{"compound": "amorphous Si0.49Al0.29La0.22O1.496N0.166", "method": "ML-r2SCAN meta-GGA", "remark": "a learned potential made the glass", "formation energy [eV/atom]": -2.96}
{"compound": "amorphous Ge27As7Te44Se22", "method": "ML-r²SCAN+D3", "remark": "a learned potential made the glass", "formation energy [eV/atom]": 0.00}
{"compound": "amorphous Si14Sb6As61Se19", "method": "ML-r²SCAN+D3", "remark": "a learned potential made the glass", "formation energy [eV/atom]": -0.03}
{"compound": "amorphous 28.8Al2O3–22.7Y2O3–33.3GeO2–15.2SrO (mol%)", "method": "ML-r2SCAN meta-GGA", "remark": "a learned potential made the glass", "formation energy [eV/atom]": -3.11}
{"compound": "amorphous 25La2O3–43.7SiO2–31.2MgO (mol%)", "method": "ML-r2SCAN meta-GGA", "remark": "a learned potential made the glass", "formation energy [eV/atom]": -3.31}
{"compound": "amorphous Te63Si37", "method": "ML-r²SCAN+D3", "remark": "a learned potential made the glass", "formation energy [eV/atom]": 0.02}
{"compound": "amorphous Sr53Se40La7 oxide", "method": "ML-r2SCAN meta-GGA", "remark": "a learned potential made the glass", "formation energy [eV/atom]": -2.47}
{"compound": "amorphous 75SiO2–25Ta2O5 (mol%)", "method": "ML-r2SCAN meta-GGA", "remark": "a learned potential made the glass", "formation energy [eV/atom]": -2.92}